Estimates from a network trained on simulations for real and hypothetical materials (not simulated directly)

Hf0.1Ge0.9O2 on top of single-layer tungsten diselenide | ML-r²SCAN with hybrid band edges (remark: a learned potential made the glass; this method failed a lab check) | electron barrier: 0.04 eV
BaInI2F (P4/nmm), interstitial H | an ML model of the study of a defect (r²SCAN, against HSE06's band edges) (remark: further charges may be stable) | defect's formation energy in mid-gap, under the growth that favours it: 1.70 eV